Estimates for ideal, clean interfaces

lutetium(0001)/YZn(100) junction
functional: ML-r²SCAN+rVV10
work of separation: 2.72 J/m²